{"compound": "ML MoS₂/TiSe₂", "method": "ML-r2SCAN+rVV10 with HSE06 band edges", "remark": "this method failed a lab check", "electron barrier [eV]": 1.24}
{"compound": "monolayer GaTe on NbSe2", "method": "ML-r2SCAN+rVV10 with HSE06 band edges", "remark": "this method failed a lab check", "electron barrier [eV]": 1.68}
{"compound": "monolayer MoSSe (Se side down) on RhTe2", "method": "ML-r2SCAN+rVV10 with HSE06 band edges", "remark": "this method failed a lab check", "electron barrier [eV]": 1.19}
{"compound": "ML phosphorene/Cu (100)", "method": "ML-r2SCAN+rVV10 with HSE06 band edges", "remark": "this method failed a lab check", "electron barrier [eV]": 0.42}